These calculated values have been blurred a little, so none is exact.

The segregation energy per defect that approximate r²SCAN (VASP, on a learned potential's structure, coarse mesh) assigns to a Σ5(210) grain boundary in rhodium with sulfur segregated to interstitial site 1 is -1.96 eV.
For ZrNi on top of β-Ga$_{2}$O$_{3}$(001) (remark: this method failed its lab check), we find the approximate r²SCAN with HSE06 band edges hole barrier to be 4.44 eV.
Based on approximate HSE06 with spin–orbit coupling, the shift of the electron barrier for the arsenic dopant replacing germanium at site 2 of atomic plane 2 (coordinated by 4 Ge) at the interface between germanium and amorphous Ti$_{0.50}$Ge$_{0.50}$, sample 1 is estimated at about -0.4 eV.
For reference, the approximate r²SCAN+rVV10 with HSE06 band edges electron barrier from the lower sheet into the upper for monolayer MoO$_{3}$ stacked on monolayer MoSi$_{2}$N$_{4}$ (remark: unreliable, as it has next to no gap) is about -0.9 eV.
In the approximate HSE06 hybrid DFT description of the complex formed by a magnesium substitutional on silicon and a silicon antisite on the nitrogen site in beta-silicon nitride (#176), the metastable transition level above valence band (+3/+2) is 2.84 eV.
Checked the approximate HSE06 hybrid DFT binding energy (positive if they attract) (between neutral defects) for the complex formed by an aluminum substitutional on silicon and a hafnium substitutional on silicon in alpha-quartz silica and got 0.08 eV.
For Mn in place of Ga or In at the interface of In0.5Ga0.5As on InP(001) (1.43×10¹⁴ per cm²), approximate HSE06 hybrid DFT gives the segregation energy (from the interior of InP) as about -0.2 eV.
Question: For the Ge/Si$_{0.25}$Ge$_{0.75}$(001) heterojunction with an interfacial Ge or Si atom replaced by C (impurity sheet density 1.59×10¹⁴ cm⁻²) (remark: the alloy is an ordered stand-in), what is the partition energy (inside Ge less inside Si0.25Ge0.75) in approximate HSE06 hybrid DFT? Answer: about 0.16 eV.
Evaluating the valence offset (film less substrate) for Ar(111) covered by CuPN$_{2}$(110) with approximate r²SCAN+rVV10 with HSE06 band edges gives about 5.02 eV.
In the approximate r2SCAN meta-GGA description of lead occupying germanium or silicon sites at the interface of silicon grown on (001)-oriented Si$_{0.75}$Ge$_{0.25}$ (impurity sheet density 0.83×10¹⁴ cm⁻²) (remark: the alloy is an ordered stand-in), the segregation energy (from the interior of Si0.75Ge0.25) is about 0.0 eV.
Applied to an oxygen–yttrium divacancy in cubic yttrium oxide (#206), approximate PBE0 gives the binding energy (positive if they attract) (v_O(+2) + v_Y(-3) → v_O–v_Y(-1)) as 2.9 eV.
